A fitted model's guesses:

Calculations on interstitial Li in MoO3 (Pna21) with ML-HSE06 (remark: further charges may be stable) yield a (+1/0) charge transition level above the VBM of 3.1 eV.

Calculations on the (001) facet of KLa$_{6}$Bi$_{3}$O$_{14}$ (I222) with ML-r2SCAN+rVV10 yield an E$_{vac}$ − E$_{VBM}$ of 4.0 eV.

Calculations on Sc$_{4}$P$_{2}$Se (R-3m) with ML-r²SCAN yield a formation energy from the elements of -1.5 eV per atom.

Calculations on CsSmV$_{5}$As$_{4}$O$_{18}$ (C2/c) with ML-r²SCAN yield a bulk modulus B$_{0}$ of 60 GPa.

Calculations on a trigonal ZrS$_{2}$(0001)/tetragonal MgF$_{2}$(110) stack with ML-r2SCAN+rVV10 (remark: this method failed a lab check) yield a work per unit area to separate the interface into two free surfaces of 0.2 J m-2.

With ML-r²SCAN, we obtain for Mg$_{2}$Sc$_{4}$AgRh$_{2}$ (Immm) a predicted E$_{g}$ of 0.0 eV.

With ML-r2SCAN+rVV10, we obtain for P63/mmc Tc(10-10) on F-43m InP(100), fit 2 (remark: this method failed a lab check) a work per unit area to separate the interface into two free surfaces of 3.3 J m-2.

Calculations on Ga-Al-O glass (cation ratio Ga:Al = 86:14) with ML-r2SCAN+rVV10 (remark: a learned potential made the glass) yield a ρ of 5.0 g/cm^3.

Calculations on SnSiO$_{3}$ (P2/c) with ML-r²SCAN (remark: without LO-TO splitting) yield a highest optical phonon frequency at Γ of 1089 cm-1.

With ML-DD-RSH-CAM, we obtain for the point defect $\mathrm{Th_{i}}$ in ThSiS$_{4}$ (I-42d) (remark: further charges may be stable) a (+1/0) charge transition level above the VBM of 3.1 eV.

With ML-HSE06, we obtain for the point defect $\mathrm{Ta_{Te}}$ in MgCd$_{4}$Te$_{5}$ (I-4m2) (remark: further charges may be stable) a (+1/0) charge transition level above the VBM of 0.7 eV.

Calculations on BaMg2Ga2N4 (Cm) with ML-r²SCAN yield a bulk modulus B$_{0}$ of 128 GPa.

Calculations on TaWRu$_{2}$ (P-3m1) with ML-r²SCAN yield a Drude plasma energy ħΩ_p of 5.2 eV.

Calculations on C$_{16}$H$_{11}$ClN$_{2}$OS$_{2}$ (P-1) with ML-r2SCAN+rVV10 yield a conduction-band effective mass of 6 m_0.

Calculations on Pt3Sn(111) on Ga2O3(01−12) (corundum structure) with ML-r2SCAN+rVV10 with HSE06 band edges yield an n-type SBH of 1.7 eV.

With ML-r²SCAN, we obtain for In$_{7}$FeO$_{12}$ (P1) a direction-averaged coefficient of linear thermal expansion (CLTE) at 300 K of 6 ppm/K.

Calculations on amorphous Ti47W37Al16 oxide with ML-r2SCAN with HSE06's shift (remark: a learned potential made the glass; this method failed a lab check) yield a predicted Tauc band gap of 4.1 eV.

With ML-r2SCAN, quasi-harmonic to first order, we obtain for ScAsO$_{4}$ (scandium arsenate) (I4/mmm) a r2SCAN-calculated average linear thermal expansivity at T = 300 K of 5 ppm/K.

With an ML model of a dielectric-dependent hybrid + spin-orbit coupling, we obtain for the interface of Y$_{0.5}$La$_{0.5}$ScO$_{3}$ with CaSnO$_{3}$, strained to GdScO$_{3}$ (001) (remark: this method failed a lab check) a ΔE$_{c}$ (CaSnO$_{3}$ relative to La$_{0.5}$Y$_{0.5}$ScO$_{3}$) of -2.3 eV.

Calculations on an amorphous SiO$_{2}$/HfO$_{2}$ stack with an oxide layer whose cations are 75% calcium and 25% neodymium with ML-r²SCAN (remark: a learned potential made the glass; this method failed a lab check; the HfO2 is largely crystalline) yield a shift in threshold voltage of -0.81 V.

Calculations on C2/m TaSb2(001) on P-3m1 Ba5Nb4O15(0001) with ML-r2SCAN+rVV10 with HSE06 band edges (remark: this method failed a lab check) yield an n-type SBH of 0.2 eV.

Calculations on AlMoO$_{2}$(OH)$_{2}$ (P2$_{1}$) with ML-HSE06 yield a low-frequency dielectric constant of 10.

With ML-r²SCAN, we obtain for Ba$_{8}$GaGe$_{2}$O$_{14}$ (C2) (temp. 300 K) a k$_{L}$ (no isotope scattering) of 0.9 W m⁻¹ K⁻¹.

With ML-r²SCAN, we obtain for Rb2Dy6VCuO13 (P1) an elastic shear modulus of 47 GPa.